Estimates from a network trained on simulations for materials that may not exist (not first-principles results)

Q: What does ML-r2SCAN meta-GGA give for Li3BS3 (Pnma, #62)?
A: The vibrational free energy (298 K) is 27 meV/atom.

Q: What does ML-r2SCAN meta-GGA give for Mo9O25 (Pc, #7)?
A: The vibrational free energy (298 K) is 48 meV/atom.

Task: estimate the ML-r2SCAN meta-GGA result for KNaAlNbO5 (I-4m2).
Answer: vibrational free energy (298 K) 39 meV/atom

Q: What does ML-r²SCAN+U give for MnHf(AsO4)2 (I-4m2, #119)?
A: The vibrational free energy (298 K) is 48 meV/atom.